Sr4AsI5 [No. 10]
functional: ML-r2SCAN+rVV10
mean κ_lat at room temperature with no phonon–isotope scattering (r2SCAN phonon BTE): 0.97 W/m-K

Sr2LaAgF8 [I4/mmm], Br on F's site, in the growth that favours it most
functional: ML-r2SCAN with HSE06 band edges
remark: further charges may be stable
midgap formation energy: 1.95 eV